Neural-network predictions for real and hypothetical materials.

| Crystal | Space group | Theory | Valence band DOS mass [m0] |
|---|---|---|---|
| AsCl4 | C2/m | ML-r²SCAN+rVV10 | 7.1 |
| Mg2ZrO4 | P4_122 | ML-r²SCAN | 8.2 |
| Mn3GeF8 | R-3m | ML-r²SCAN+U+rVV10 | 7.7 |
| Rb2KCd2H5C4O14 | P2_1/c | ML-r²SCAN+rVV10 | 9.0 |
| SrCa2SnPb2Cl12 | P-1 | ML-r²SCAN+rVV10 | 2.78 |
| Na2BeSiS4 | I-4 | ML-r²SCAN | 1.54 |
| Ra2TcF8 | C2/m | ML-r²SCAN | 21.7 |
| Na2AcBiTe4 | P-1 | ML-r²SCAN+rVV10 | 2.63 |
| Rb2NaScCl6 | Fm-3m | ML-r²SCAN+rVV10 | 8.2 |
| AgAuF4 | C2/c | ML-r²SCAN+rVV10 | 6.8 |
| Sr4O3F2 | P4/mmm | ML-r²SCAN | 6.3 |
| Li2AgUH8 | P-1 | ML-r²SCAN+U | 9.3 |